Estimates from a network trained on simulations for real and hypothetical materials (not calculations)

Within ML-r2SCAN+rVV10, glassy Si0.5Y0.22B0.2Al0.08O1.273N0.318 (remark: a learned potential made the glass) is found to have a tensile modulus of 95 GPa. the BaMg2P2 (10-11)/BaTe (100) heterojunction was studied in ML-r2SCAN+rVV10 with HSE06 band edges, where its valence band step from the substrate to the film equals 0.40 eV.